Surrogate-model predictions

formula, symmetry, case, theory, result
rutile GeO2, -, Li_i interstitial beside a P_O substitution, ML-predicted HSE06, pair binding energy for a Fermi level at the conduction band's bottom 0.66 eV
hexagonal La2O3, -, complex of Na occupying one La site and one In atom in place of a host La atom at nearest-neighbour separation, ML-predicted HSE06, binding energy (positive if they attract) (In_La(-2) + Na_La(-2) → In_La–Na_La(-4)) -0.23 eV
litharge-type SnO, -, "nearest-neighbor pair of an extra, interstitial C atom and a Zn atom occupying a Sn site", ML-predicted HSE06, charge-conserving binding energy for Zn_Sn(-2) + C_i(+2) → Zn_Sn–C_i(0) 1.94 eV
zinc-blende GaAs, F-43m, S at a site normally held by As and interstitial Be side by side, ML-estimated HSE06, "binding energy, neutral complex from neutral partners 0.38 eV"
monoclinic HfO2, -, Y on Hf's site next to interstitial N, ML-estimated HSE06, complex binding energy with E_F at the conduction band's bottom -0.35 eV
beta-Ga2O3, C2/m, Cl_O-Cr_i complex, ML-estimated HSE06, pair binding energy for a Fermi level at the host's own trapped hole's level -1.24 eV
2H-WS2, P63/mmc, Ti at a site normally held by W as a nearest neighbour of Ti occupying one W site, surrogate HSE06, reaction energy gain for Ti_W(-1) + Ti_W(0) → Ti_W–Ti_W(-1) 0.24 eV
zinc-blende CdTe, -, Ca on Cd's site next to Ga on Cd's site, surrogate HSE06, binding energy for all-neutral constituents 0.08 eV
wurtzite GaN, -, nearest-neighbour configuration of substitutional Ni on the Ga site and Sc substituting for Ga, ML-estimated HSE06, neutral-state association energy 0.05 eV
β-Si3N4, -, complex of Ba substituting for Si and a Sn atom occupying a Si site, surrogate HSE06, association energy for Ba_Si(-2) + Sn_Si(0) → Ba_Si–Sn_Si(-2) 0.09 eV
α-Al2O3, -, one Sb atom in place of a host Al atom and the Ni_i defect on neighbouring sites, estimated HSE06, binding energy (positive if they attract) (Sb_Al(0) + Ni_i(0) → Sb_Al–Ni_i(0)) 0.93 eV
α-quartz SiO2, -, lithium replacing a silicon atom paired with a tin atom occupying a silicon site, ML-HSE06, neutral binding energy 1.13 eV